Machine-learning estimates, not calculations

Nb3Al2C(110) (P4132)/LaMg(110) (Pm-3m) stack | estimated r2SCAN+rVV10 | work of separation (WoS) 2.67 J m⁻²
VRh3(100) (Pm-3m)/LaBi(100) (Fm-3m) stack | estimated r2SCAN+rVV10 | work of separation (WoS) 2.43 J m⁻²
Os(0001) on AlF3(11−20) (rhombohedral trifluoride structure) | estimated r2SCAN+rVV10 (remark: this method failed a lab check: a work of adhesion's change between two substrates) | interfacial cleavage energy 0.36 J m⁻²
TaN(100) (Fm-3m)/Rb2SnCl6(100) (Fm-3m) stack | estimated r2SCAN+rVV10 (remark: this method failed a lab check: work of separation) | work of separation (WoS) 0.41 J m⁻²
Er(0001) (P63/mmc)/CaSe(100) (Fm-3m) stack | estimated r2SCAN+rVV10 (remark: this method failed a lab check: work of separation) | work of separation (WoS) 1.02 J m⁻²
TaP(001) (I41md)/PdSb2(100) (Pa-3) stack | estimated r2SCAN+rVV10 | work of separation (WoS) 3.25 J m⁻²
litharge-type PbO(001) with a La(001) overlayer | estimated r2SCAN+rVV10 (remark: this method failed a lab check: a work of adhesion's change between two substrates) | interfacial cleavage energy 0.66 J m⁻²
CaS(100) (Fm-3m)/ZrMo2O8(001) (C2/c) stack | estimated r2SCAN+rVV10 | work of separation (WoS) 0.56 J m⁻²
Al2O3(11−20) (corundum type) with a Be(0001) overlayer | estimated r2SCAN+rVV10 (remark: this method failed a lab check: a work of adhesion's change between two substrates) | interfacial cleavage energy 1.16 J m⁻²
P21/m HfSe3(001) on Fm-3m RbI(110) | estimated r2SCAN+rVV10 | work of separation (WoS) 0.25 J m⁻²
MoO2(100) (P42/mnm)/RbLuSe2(11-20) (R-3m) stack | estimated r2SCAN+rVV10 (remark: this method failed a lab check: work of separation) | work of separation (WoS) 0.73 J m⁻²
Fm-3m ScAs(100) on Fm-3m Cu(111) | estimated r2SCAN+rVV10 | work of separation (WoS) 1.86 J m⁻²
Ni(100) (Fm-3m)/LuPO4(110) (I41/amd) stack | estimated r2SCAN+rVV10 (remark: this method failed a lab check: work of separation) | work of separation (WoS) 1.04 J m⁻²
HgCdTe2(100) (P-4m2) [zincblende (110)]/ZrS3(001) (P21/m) stack | estimated r2SCAN+rVV10 | work of separation (WoS) 0.21 J m⁻²
Pd13Te3(100) (Fd-3m)/PbTe(100) (Fm-3m) stack | estimated r2SCAN+rVV10 (remark: this method failed a lab check: work of separation) | work of separation (WoS) 1.54 J m⁻²
Fm-3m NiSi2(110) on P4/mbm Nb3B2(100) | estimated r2SCAN+rVV10 | work of separation (WoS) 3.63 J m⁻²
NbN(10-10) (P-6m2)/Bi4Si3O12(110) (I-43d) stack | estimated r2SCAN+rVV10 (remark: this method failed a lab check: work of separation) | work of separation (WoS) 1.08 J m⁻²
P63/mmc NiSb(0001) on P4/nmm LaOF(101) | estimated r2SCAN+rVV10 (remark: this method failed a lab check: work of separation) | work of separation (WoS) 1.69 J m⁻²
Ti2AlN(0001) (P63/mmc)/MgB7(001) (Imma) stack | estimated r2SCAN+rVV10 (remark: this method failed a lab check: work of separation) | work of separation (WoS) 4.02 J m⁻²
WC(11-20) (P-6m2)/K2SiF6(110) (Fm-3m) stack | estimated r2SCAN+rVV10 (remark: this method failed a lab check: work of separation) | work of separation (WoS) 0.57 J m⁻²
Immm LiC(011) on P42/mmc PtS(101) | estimated r2SCAN+rVV10 | work of separation (WoS) 1.46 J m⁻²
MnF2(100) (P42/mnm)/BeTe(110) (F-43m) stack | estimated r2SCAN+rVV10 | work of separation (WoS) 0.73 J m⁻²
Fm-3m Ag(110) on Pnma Nb2C(201) | estimated r2SCAN+rVV10 | work of separation (WoS) 2.62 J m⁻²
Nb3Te4(10-10) (P63/m)/Ir3Ge7(110) (Im-3m) stack | estimated r2SCAN+rVV10 | work of separation (WoS) 1.52 J m⁻²